Compound & Symmetry & System & Theory & Remark & Result \\
\hline
amorphous Al0.81W0.15Ta0.04O1.44N0.22 & - & - & ML-r²SCAN with HSE06's shift & a learned potential made the glass; this method failed a lab check & estimated Tauc gap 4.1 eV \\
Sc3Be on amorphous ZrO2 & - & - & ML-DFT-r2SCAN & a learned potential made the glass; this method failed a lab check & effective work function 3.6 eV \\
orthorhombic GaLiS2 & - & temperature: 300 & ML-DFT-r2SCAN & - & mean lattice thermal conductivity with one isotope of each element at 300 K by the Boltzmann equation in r2SCAN 12 W/(m K) \\
RhCrN2 & I-42d & - & ML-DFT-r2SCAN & - & plasma frequency 3.2 eV \\
amorphous SnO2-ZnO-Ga2O3-ZrO2 (molar ratio 52.2:26.1:8.7:13) & - & - & ML-r²SCAN+rVV10 & a learned potential made the glass & formation energy -2.0 eV/atom \\
P4O10 & R3c & - & ML-r²SCAN+rVV10 & - & mean electron mass 0.6 m_e \\
Au2Bi4Pd & No. 166 & (0001) face & ML-DFT-r2SCAN & - & adsorption energy of O by r2SCAN 1.5 eV \\
Y6CuBr10 & P-1 & - & ML-r²SCAN+rVV10 & - & shear modulus 16 GPa \\
N2Pd3Pt25Zr10 & No. 71 & - & ML-DFT-r2SCAN & - & energy of formation -1.0 eV/atom \\
C2RhSr & No. 76 & (100) face & ML-DFT-r2SCAN & - & surface energy 1.1 J/m2 \\
amorphous As56Sn17Te27 & - & - & ML-r²SCAN+rVV10 & a learned potential made the glass & Young's modulus 28 GPa \\
Zn2Pt12Ga7 & P-6 & (21-31) surface & ML-DFT-r2SCAN & - & surface energy 1.3 J/m2 \\